Approximate values: calculated results with some random noise added.

Estimated pair binding energy for Al_Zn[1+] + Si_Zn[2+] -> (Al_Zn–Si_Zn)[3+] (positive = bound) for the (Si_Zn–Al_Zn) defect complex in wurtzite ZnO (P63mc, #186) (approximate HSE06): -1.0 eV.
This section concerns the (C_As–As_Ga) defect complex in zinc-blende GaAs (F-43m, #216), whose pair binding energy for E_F at midgap (positive = bound) in approximate HSE06 is about 0.02 eV.
If approximate HSE06 is used for Y on Zr's site next to interstitial F in monoclinic ZrO2 (P21/c) (remark: Y_Zr–F_i(0) can rearrange into a lower defect; the host may rearrange around Y_Zr–F_i(0); Y_Zr–F_i can rearrange into a lower defect; F_i(+1) can rearrange into a lower defect; F_i can rearrange into a lower defect), the resulting pair binding energy for Y_Zr[1-] + F_i[1+] -> (Y_Zr–F_i)[0] (positive = bound) is 2.00 eV.
Our approximate HSE06 estimate of the pair binding energy for Si_Hf[2-] + Y_Hf[1-] -> (Si_Hf–Y_Hf)[3-] (positive = bound) for the (Y_Hf–Si_Hf) defect complex in o-HfO2 (Pca21, #29) is about 0.32 eV.
What does approximate HSE06 give for the pair binding energy for Al_Si[1-] + F_O[0] -> (Al_Si–F_O)[1-] (positive = bound) of Al on Si's site next to F on O's site in ZrSiO4 (I41/amd)? 1.0 eV.
In the case of the (H_i–V_Ge) defect complex in argutite (GeO2) (remark: v_Ge–H_i can rearrange into a lower defect; v_Ge can rearrange into a lower defect), the pair binding energy for E_F at midgap (positive = bound) from approximate HSE06 is about 3.57 eV.
Turning to the (N_O–As_Ge) defect complex in rutile GeO2 (remark: As_Ge–N_O(+6) may not be converged; the host may rearrange around As_Ge–N_O(+6); N_O(+5) can rearrange into a lower defect; N_O(+5) may not be converged; the host may rearrange around N_O(+5)), the approximate PBE0 pair binding energy for As_Ge[1+] + N_O[5+] -> (As_Ge–N_O)[6+] (positive = bound) amounts to -0.84 eV.
